Machine-learning estimates, not calculations

compound	functional	remark	work of separation [J/m²]
R-3m HgIn(01-12)/I4/mmm Ba2ZrO4(001) junction	ML-r2SCAN+rVV10	this method failed a lab check: work of separation	0.76
I4/mmm K2HgO2(001) on P63/mmc WSe2(0001)	ML-r2SCAN+rVV10	-	0.27
P-62m Pt2Ge(10-11)/Fm-3m Rb2O(110) junction	ML-r2SCAN+rVV10	this method failed a lab check: work of separation	1.47
Os(0001)/orthorhombic perovskite-structured CaTiO3(001)	ML-r2SCAN+rVV10	this method failed a lab check: a work of adhesion's change between two substrates	1.51
Ca(111) on ZnWO4(010) (wolframite structure)	ML-r2SCAN+rVV10	this method failed a lab check: a work of adhesion's change between two substrates	1.88
CuPd(110)/spinel-structured MgGa2O4(001)	ML-r2SCAN+rVV10	this method failed a lab check: a work of adhesion's change between two substrates	1.03
Fm-3m ErSb(100)/P63/mmc WS2(0001) junction	ML-r2SCAN+rVV10	this method failed a lab check: work of separation	0.41
R-3c Fe2O3(10-11) on R-3m Bi2Te2Se(0001)	ML-r2SCAN+rVV10	-	0.4
Fm-3m Al(110)/Pm-3m YB6(111) junction	ML-r2SCAN+rVV10	-	1.31
Fm-3m LaH2(110)/Fm-3m ThO2(111) junction	ML-r2SCAN+rVV10	this method failed a lab check: work of separation	0.78
Fd-3m LaMg2(100)/Fm-3m ThP(100) junction	ML-r2SCAN+rVV10	-	1.33
P-6m2 WC(10-11)/P63/mmc Ti(0001) junction	ML-r2SCAN+rVV10	-	5.5
Fm-3m LaMg3(110) on R-3c LaAlO3(11-20)	ML-r2SCAN+rVV10	this method failed a lab check: work of separation	1.77
P63/mmc MnBi(10-10) on I4/mmm TaNi2(112)	ML-r2SCAN+rVV10	-	2.5
Pnma CaH2(001)/Fm-3m BaTe(100) junction	ML-r2SCAN+rVV10	-	0.49
P63/mmc PtSb(10-10) on Cmcm KCuO2(110)	ML-r2SCAN+rVV10	this method failed a lab check: work of separation	0.48